Machine-learning estimates, not calculations

Pt(111) on TaC(001)
functional: ML-r2SCAN+rVV10
remark: this method has passed no lab check, and failed one on pairs that react
ideal work of separation: 3.41 J m-2

Pt(001) on brookite-type TiO₂(110)
functional: ML-r2SCAN+rVV10
remark: this method failed a lab check: a work of adhesion's change between two substrates
ideal work of separation: 1.07 J m-2

cubic LaMg(110) on top of hexagonal YB₂(11-20)
functional: ML-r2SCAN+rVV10
ideal work of separation: 2.81 J m-2

P63/mmc CuS(0001) on P6/mmm YCo5(0001)
functional: ML-r2SCAN+rVV10
ideal work of separation: 3.07 J m-2